Estimates, from a fitted model

For each compound: ML-estimated Debye temperature [K]; ML-estimated melting point T_m [K]
Er4InPd, 200 1329
O0.12Ta0.88, 250 2479
LiMn2Se2, 240 1430
NaAl0.985In0.015Ge, 280 1010
TaOGe, 380 1791
MgBiNi, 260 1107
La3As2S2N5, 350 1552
LaSbTaO, 230 2001
MnGaNi1.15Ti0.85 (F-43m), 410 1454
BaEuFe2O5, 390 1716
BaRu2P2, 320 1814
YRe2GeC, 300 2107
Cu2.84Ag0.16SbSe4 (I-42m), 230 863
CsPSe2 (P21), 130 747
LiHf6Al2C2O5, 430 2402
Hf5Rh2Bi4, 210 1654
Sb2Rh3S2, 280 1333
Y0.92Sc0.08AsTe, 280 1746
ZrNiF, 390 1607
Hf2O, 370 2747
Ti2AlC0.62Sb0.38, 560 2133
Ir6Mo6N, 400 2180
Sc5Ge16Pt10, 280 1347
Sr2Ti2Sb2SeF2, 230 1573